Approximate values: calculated results with some random noise added.

Here the binding energy (positive if they attract) (between neutral defects) for a defect pair of an aluminum vacancy and a carbon-on-arsenic substitution in zinc-blende AlAs (No. 216) (remark: C_As–v_Al(0) can rearrange into a lower defect; C_As–v_Al can rearrange into a lower defect; v_Al can rearrange into a lower defect) is given by approximate HSE06 as 0.19 eV.
If approximate r2SCAN+rVV10 with HSE06 band edges is used for the SrV₂O₆(100)/SnSb₂Te₄(0001) heterojunction, the resulting valence offset (film less substrate) is -3.8 eV.
Approximate HSE06 predicts the binding energy (positive if they attract) (Fermi level at mid-gap) for a defect pair of a nitrogen-on-oxygen substitution and a carbon-on-aluminum substitution in alpha-Al₂O₃ to be about 2.91 eV.
In approximate r2SCAN (Ansatz, relaxing), the segregation energy per defect associated with a (112̄2) grain boundary in Ru with interstitial C at site 1 and substitutional C at the loose site is -0.36 eV.
With approximate HSE06, the binding energy (positive if they attract) (Fermi level at mid-gap) for a defect pair of a zinc-on-indium substitution and a fluorine-on-oxygen substitution in bixbyite In₂O₃ is about 0.91 eV.
Result for the β-AlIn₀.₂₅Ga₀.₇₅O₃/β-Al₀.₂₅Ga₁.₇₅O₃ interface, strained to β-Al₀.₂₅Ga₁.₇₅O₃ (010) (remark: this method failed a lab check: barrier for holes), approximate dielectric-dependent hybrid with spin–orbit coupling level, hole barrier from the first layer into the second: about -0.25 eV.
Approximate r2SCAN | a defect pair of a nitrogen-on-oxygen substitution and a gallium-on-zirconium substitution in monoclinic ZrO₂ (No. 14) | transition level above valence band (+2/-2) | about 1.58 eV
Modelling the 2D heterostructure PbI₂/SiH with approximate r2SCAN+rVV10 with HSE06 band edges, one finds that the electron barrier from the lower sheet into the upper is -1.5 eV.
For Ga in place of Ge or Si at the interface of Si0.5Ge0.5 on Ge(001) (1.55×10¹⁴ per cm²) (remark: the alloy is an ordered stand-in), the segregation energy (from the interior of Si0.5Ge0.5) at the approximate HSE06 level of theory is about -0.21 eV.
